These calculated values have been blurred a little, so none is exact

crystal & space group & case & method & remark & result \\
\hline
alpha-CaF2 & - & Y_Ca–F_i complex & approximate HSE06 & - & binding energy (positive if they attract) (Fermi level at mid-gap) 0.2 eV \\
monoclinic Ga2O3 & - & Ca_Ga–V_O complex & approximate HSE06 & - & transition level above valence band (+2/+1) 0.7 eV \\
cubic Y2O3 & Ia-3 & N on O's site next to a vacancy of O & approximate HSE06 & - & transition level above valence band (+1/0) 2.7 eV \\
alpha-quartz O2Si & - & P_Si–Sn_Si complex & approximate HSE06 & - & binding energy (positive if they attract) (P_Si(+1) + Sn_Si(-1) → P_Si–Sn_Si(0)) 1.68 eV \\
wurtzite AlN & - & Be_Al–Sc_Al complex & approximate HSE06 & - & binding energy (positive if they attract) (Be_Al(0) + Sc_Al(0) → Be_Al–Sc_Al(0)) 0.16 eV \\
GaInO4Zn & P2/m & Al_Zn–Mg_Zn complex, modeled as an ordered alloy & approximate HSE06 & - & binding energy (positive if they attract) (Fermi level at mid-gap) -0.36 eV \\
Al2O3 & R-3c & vanadium diffusing interstitially, corundum, q=+2, unpaired electrons: 3 & approximate r²SCAN & - & migration barrier (along [0 0 1]) 3.77 eV \\
baddeleyite-type HfO2 & - & Si_Hf–Si_Hf complex & approximate HSE06 & - & binding energy (positive if they attract) (between neutral defects) 0.66 eV \\
MgO & Fm-3m & Ga on Mg's site next to Na on Mg's site & approximate HSE06 & - & transition level above valence band (0/-2) 5.99 eV \\
TiO2 & I41/amd & Au migration by the interstitial mechanism, anatase, charge +3 & approximate r²SCAN & - & migration barrier (in all three dimensions) 1.85 eV \\
hexagonal GaN & - & Li_Ga–H_i complex & approximate HSE06 & - & binding energy (positive if they attract) (Li_Ga(0) + H_i(+1) → Li_Ga–H_i(+1)) 1.11 eV \\
HfZrO4 & Pc & Al on Zr's site next to Ti on Hf's site, an ordered alloy & approximate HSE06 & - & binding energy (positive if they attract) (between neutral defects) 0.38 eV \\
cubic SZn & - & Na_Zn–V_Zn complex & approximate HSE06 & Na_Zn–v_Zn can rearrange into a lower defect & binding energy (positive if they attract) (Fermi level at the conduction band's bottom) -1.2 eV \\
4H-SiC & P63mc & Be on Si's site next to Sc on Si's site & approximate HSE06 & Be_Si–Sc_Si can rearrange into a lower defect & transition level above valence band (-2/-3) 2.02 eV \\
Cu2O & Pn-3m & Cl on O's site next to a vacancy of O & approximate HSE06 & - & binding energy (positive if they attract) (Cl_O(0) + v_O(0) → Cl_O–v_O(0)) 0.42 eV \\
C & Fd-3m & palladium diffusing interstitially, diamond-cubic, q=0 & approximate r²SCAN & - & migration barrier (in all three dimensions) 4.21 eV \\
h-BN & P63/mmc & N on B's site next to a vacancy of B & approximate HSE06 & - & transition level below conduction band (0/-1) 2.46 eV \\
m-O2Zr & - & V_O–H_i complex & approximate HSE06 & - & binding energy (positive if they attract) (v_O(+2) + H_i(+1) → v_O–H_i(+3)) -0.36 eV \\
In2O3 & Ia-3 & migration of the Si_In–V_In pair, bixbyite, q=-2 & approximate r²SCAN & - & migration barrier (in all three dimensions) 2.61 eV \\
β-Si3N4 & P63/m & Hf on Si's site next to Hf on Si's site & approximate HSE06 & - & binding energy (positive if they attract) (Hf_Si(-1) + Hf_Si(-1) → Hf_Si–Hf_Si(-2)) 0.54 eV \\
tetragonal GeO2 & - & V_Ge–V_O complex & approximate HSE06 & v_Ge–v_O can rearrange into a lower defect & transition level above valence band (-1/-2) 1.71 eV \\
zinc-blende InP & F-43m & O_P–V_In complex & approximate HSE06 & O_P–v_In(+2) can rearrange into a lower defect; O_P–v_In can rearrange into a lower defect; the host may rearrange around O_P–v_In(+2) & transition level above valence band (+2/0) -0.16 eV \\
rhombohedral perovskite AlLaO3 & - & N_O–V_Al complex & approximate HSE06 & the host may rearrange around v_Al(-1) & binding energy (positive if they attract) (N_O(+3) + v_Al(-1) → N_O–v_Al(+2)) 6.02 eV \\
MoS2 & P63/mmc & magnesium diffusing interstitially, bulk 2H, q=+2 & approximate r²SCAN & - & migration barrier (within the (0 0 1) plane) 0.58 eV \\
zinc-blende Si0.5Ge0.5 & - & P_Ge–P_Si complex, modeled as an ordered alloy & approximate HSE06 & P_Ge–P_Si(+2) can rearrange into a lower defect; P_Ge–P_Si can rearrange into a lower defect; P_Si(+1) can rearrange into a lower defect & binding energy (positive if they attract) (P_Ge(+1) + P_Si(+1) → P_Ge–P_Si(+2)) -0.29 eV \\
diamond-cubic Ge & Fd-3m & Al on Ge's site next to Al on Ge's site & approximate HSE06 & - & transition level above valence band (-1/-2) 0.03 eV \\
OZn & P63mc & migration of the S_O–V_O pair, wurtzite, q=+2 & approximate r²SCAN & - & migration barrier (within the (0 0 1) plane) 2.08 eV \\